# Surrogate-model predictions for materials that may not exist (not simulated directly)

hexagonal WC (tungsten carbide) (P-6m2) by ML-r2SCAN+rVV10, quasi-harmonic to first order → mean linear thermal expansion at 300 K by r2SCAN 3.6 10⁻⁶/K
a-HfO2–Zn interface, interfacial oxygen 7 nm⁻² by ML-DFT (r2SCAN) (remark: a learned potential made the glass) → unrelaxed work of separation 3.26 J/m²
1L Sb2Te3/Zn(0001) interface by ML-r2SCAN+rVV10 → unrelaxed work of separation 0.49 J/m²
monoclinic AgZrGe2O7 (C2) by ML-DFT (r2SCAN) → hole mass 5.5 m_e
Ba4CaS5 (R-3m), (10-17) surface, from the bulk band edges by ML-r2SCAN+rVV10 → ionization potential 4.59 eV
hexagonal Ru (ruthenium metal) (P63/mmc), dilute Ta impurity by ML-DFT (r2SCAN) → heat of solution from its element -0.71 eV
melt-quenched amorphous 65.5GeO2·14.9Y2O3·19.5ZrO2 by ML-r2SCAN+rVV10 (remark: a learned potential made the glass) → formation energy -2.59 eV/atom
tetragonal W3RhCu2 (P4/mmm) by ML-DFT (r2SCAN) → plasma frequency 5.61 eV
β-W(111)/β-Zr2N2S(0001) stack by ML-r2SCAN+rVV10 (remark: this method failed a lab check) → work of separation 3.30 J/m²
Ru in the Ti matrix (T = 550 K) by ML-DFT (r2SCAN) → free energy of segregation to grain boundaries -0.54 eV
orthorhombic Sc2Co3Si4 (Cmce) by ML-DFT (r2SCAN) → shear modulus 103 GPa
tetragonal MnV2O7 (P4/n) by ML-r2SCAN+U → hole mass 6.1 m_e